Surrogate-model predictions

According to surrogate r2SCAN+rVV10, rhodium monotelluride (10-10) on sodium(111) has an ideal work of separation (W_sep) of 1.27 J/m². At the surrogate r2SCAN+rVV10 level, diyttrium carbide (0001) on niobium monoxide (100) shows an ideal work of separation (W_sep) of 2.28 J/m². At the surrogate r2SCAN+rVV10 level, magnesium(0001) bonded to lanthanum aluminate (11−20) (rhombohedral perovskite type) (remark: this method failed a lab check: a work of adhesion's change between two substrates) shows a separation work of 0.91 J/m². According to surrogate r2SCAN+rVV10, monoclinic hafnium oxide (111) on praseodymium oxytelluride (101) has an ideal work of separation (W_sep) of 0.77 J/m².